crystal  symmetry  functional  result
monoclinic RbTlSiSeS2  #12  ML-HSE06  high-frequency dielectric constant 4.59
trigonal Ba4Se2Br3  #164  ML-r2SCAN  G-modulus 8.6 GPa
rhombohedral LaRh2Ge  #166  ML-r2SCAN  plasma frequency 3.76 eV
monoclinic Ga2GeS5  #10  ML-r2SCAN  predicted bandgap 1.56 eV